Surrogate-model predictions for known or invented materials

Within ML-r2SCAN on a learned potential's paths, vacancy-mediated magnesium self-diffusion in cubic TaMg3 (space group Fm-3m) (path: the easiest) is found to have a migration barrier of 0.3 eV.

Within ML-r2SCAN on a learned potential's paths, migration of the scandium interstitial in cubic Sc9B2Sb3C (space group Pm-3m) (path: the easiest) is found to have a migration barrier of 0.7 eV.

Vacancy-mediated oxygen self-diffusion in monoclinic arsenic oxychloride (AsOCl) (space group P21/c) (ion charge: -2, path: the easiest) was studied in ML-r2SCAN on a learned potential's paths, where its migration barrier equals 0.6 eV.

Within ML-r2SCAN on a learned potential's paths, O migration by the vacancy mechanism in ScTaO4 (space group C2/c) (charge: -2, path: the easiest) is found to have a migration barrier of 0.8 eV.

Within ML-HSE06 on a learned potential's paths, vacancy-mediated sulfur self-diffusion in rhombohedral MgCaS2 (space group R-3m) (ion charge: -2, path: the easiest) is found to have a migration barrier of 1.6 eV.

Gd migration by the interstitial mechanism in GdO3 (space group Cmcm) (path: the easiest) was studied in ML-r2SCAN+rVV10 on a learned potential's paths, where its migration barrier equals 1.1 eV.

Within ML-r2SCAN on a learned potential's paths, vacancy-mediated germanium self-diffusion in tetragonal Sr3GeO5 (space group P4/ncc) (ion charge: 2, path: the easiest) is found to have a migration barrier of 2.1 eV.

Vacancy-mediated oxygen self-diffusion in orthorhombic gallium oxide (Ga2O3) (space group Pbcn) (ion charge: -2, path: the easiest) was studied in ML-HSE06 on a learned potential's paths, where its migration barrier equals 1.1 eV.

Ba migration by the vacancy mechanism in Ba2CrNbS6 (space group C2/m) (charge: 2, path: the easiest) was studied in ML-r2SCAN on a learned potential's paths, where its migration barrier equals 1.7 eV.

Within ML-r2SCAN on a learned potential's paths, vacancy-mediated manganese self-diffusion in cubic GaMn3 (space group Pm-3m) (path: the easiest) is found to have a migration barrier of 0.8 eV.

Within ML-r2SCAN on a learned potential's paths, migration of the copper interstitial in wurtz-stannite MgCu2SiSe4 (ion charge: 1, path: the easiest) is found to have a migration barrier of 0.2 eV.

Migration of the polonium interstitial in monoclinic PmPo2Ir (space group P21/m) (path: the easiest) was studied in ML-r2SCAN on a learned potential's paths, where its migration barrier equals 0.4 eV.

Zn migration by the vacancy mechanism in Zn2MoO5 (space group C2/m) (charge: 2, path: the easiest) was studied in ML-HSE06 on a learned potential's paths, where its migration barrier equals 0.8 eV.

Within ML-r2SCAN+rVV10 on a learned potential's paths, vacancy-mediated strontium self-diffusion in orthorhombic Sr3P4 (space group Fdd2) (path: the easiest) is found to have a migration barrier of 1.1 eV.

H migration by the vacancy mechanism in Sm(HF)(BF4)2F (space group P21/m) (charge: 1, path: the easiest) was studied in ML-r2SCAN on a learned potential's paths, where its migration barrier equals 1.4 eV.

Vacancy-mediated oxygen self-diffusion in monoclinic bismuth tungstate (Bi2WO6) (space group P2/c) (ion charge: -2, path: the easiest) was studied in ML-HSE06 on a learned potential's paths, where its migration barrier equals 0.6 eV.